These calculated values have been blurred a little, so none is exact

Compound & Case & Theory & Transition level below conduction band (0/-1) [eV] \\
\hline
monoclinic HfO2 & La_Hf-Nb_Hf complex & approximate HSE06 & 1.97 \\